Machine-learning estimates, not calculations

the monoclinic As<sub>2</sub>Te<sub>3</sub>(100)/orthorhombic Cu<sub>2</sub>ZnSiS<sub>4</sub>(110) interface was studied in ML-r²SCAN+rVV10, where its work per unit area to separate the interface into two free surfaces equals 0.3 J/m^2.
the trigonal Ta<sub>2</sub>C(01-11)/orthorhombic Ag<sub>2</sub>SO<sub>4</sub>(011) interface was studied in ML-r²SCAN+rVV10 (remark: this method failed a lab check: work of separation), where its work per unit area to separate the interface into two free surfaces equals 2.2 J/m^2.
Within ML-r²SCAN+rVV10, the cubic V<sub>3</sub>Sb(110)/cubic V<sub>3</sub>Ge(110) interface is found to have a work per unit area to separate the interface into two free surfaces of 6.5 J/m^2.
the TiSi<sub>2</sub>(111) [Fddd]/tetragonal MoSi<sub>2</sub>(001) interface was studied in ML-r²SCAN+rVV10, where its work per unit area to separate the interface into two free surfaces equals 2.7 J/m^2.
the trigonal Sm<sub>2</sub>O<sub>2</sub>S(01-11)/orthorhombic BaZnF<sub>4</sub>(110) interface was studied in ML-r²SCAN+rVV10, where its work per unit area to separate the interface into two free surfaces equals 1.1 J/m^2.
the orthorhombic ScGe<sub>2</sub>(010)/cubic PbTe(111) interface was studied in ML-r²SCAN+rVV10 (remark: this method failed a lab check: work of separation), where its work per unit area to separate the interface into two free surfaces equals 1.1 J/m^2.
the cubic LuIr<sub>2</sub>(100)/orthorhombic Cr<sub>3</sub>C(011) interface was studied in ML-r²SCAN+rVV10, where its work per unit area to separate the interface into two free surfaces equals 4.6 J/m^2.
Within ML-r²SCAN+rVV10, Pbcn W2C(101) on R-3m KSmS2(0001) (remark: this method failed a lab check: work of separation) is found to have a work per unit area to separate the interface into two free surfaces of 0.9 J/m^2.